* InₓGa₁₋ₓAs (x = 0.8125)/In₀.₅Al₀.₅As₀.₅Sb₀.₅ heterostructure (substrate: GaSb(001)): ML-HSE06 with spin–orbit coupling (remark: this method failed a lab check) electron barrier from the first layer into the second 0.88 eV
* MgS₁₋ₓSeₓ (x = 0.1875)/AlAs₁₋ₓSbₓ (x = 0.0625) heterostructure (substrate: Ge(110)): ML-HSE06 with spin–orbit coupling (remark: this method failed a lab check) electron barrier from the first layer into the second -0.19 eV
* Cd₀.₀₆₂₅Mg₀.₉₃₇₅S₀.₁₂₅Te₀.₈₇₅/CdSe₁₋ₓTeₓ (x = 0.5) heterostructure (substrate: CdTe(001)): ML-HSE06 with spin–orbit coupling (remark: this method failed a lab check) electron barrier from the first layer into the second -1.18 eV
* InₓGa₁₋ₓSb (x = 0.4375)/Al₀.₆₂₅Ga₀.₃₇₅As₀.₁₈₇₅Sb₀.₈₁₂₅ heterostructure (substrate: GaSb(001)): ML-HSE06 with spin–orbit coupling (remark: this method failed a lab check) electron barrier from the first layer into the second 0.48 eV
* InP/Hg₀.₃₇₅Zn₀.₆₂₅S₀.₃₁₂₅Te₀.₆₈₇₅ heterostructure (substrate: InP(001)): ML-HSE06 with spin–orbit coupling (remark: this method failed a lab check) electron barrier from the first layer into the second -0.02 eV
* InₓAl₁₋ₓAs (x = 0.4375)/CdS heterostructure (substrate: In₀.₁₂₅Ga₀.₈₇₅P(110)): ML-HSE06 with spin–orbit coupling (remark: this method failed a lab check) electron barrier from the first layer into the second -0.49 eV
* InₓGa₁₋ₓAs (x = 0.875)/CdS₁₋ₓSeₓ (x = 0.4375) heterostructure (substrate: InP(001)): ML-HSE06 with spin–orbit coupling (remark: this method failed a lab check) electron barrier from the first layer into the second 0.19 eV
* InAs₁₋ₓPₓ (x = 0.875)/AlAs₁₋ₓSbₓ (x = 0.125) heterostructure (substrate: In₀.₃₁₂₅Ga₀.₆₈₇₅As(001)): ML-HSE06 with spin–orbit coupling (remark: this method failed a lab check) electron barrier from the first layer into the second 0.42 eV
* AlₓGa₁₋ₓSb (x = 0.3125)/CdSe heterostructure (substrate: GaAs(001)): ML-HSE06 with spin–orbit coupling (remark: this method failed a lab check) electron barrier from the first layer into the second -0.75 eV
* In0.5Ga0.5As0.875Sb0.125/In0.75Al0.25As0.75Sb0.25 on InP(110): ML-HSE06 with spin–orbit coupling (remark: this method failed a lab check) electron barrier from the first layer into the second 0.27 eV
* In₀.₅Al₀.₅As₀.₅₆₂₅P₀.₄₃₇₅/Hg₀.₁₂₅Zn₀.₈₇₅S₀.₂₅Se₀.₇₅ heterostructure (substrate: Hg₀.₁₈₇₅Mg₀.₈₁₂₅S(001)): ML-HSE06 with spin–orbit coupling (remark: this method failed a lab check) electron barrier from the first layer into the second -0.44 eV
* InₓGa₁₋ₓAs (x = 0.5)/Hg₀.₁₂₅Mg₀.₈₇₅S₀.₅₆₂₅Se₀.₄₃₇₅ heterostructure (substrate: InP(110)): ML-HSE06 with spin–orbit coupling (remark: this method failed a lab check) electron barrier from the first layer into the second 0.57 eV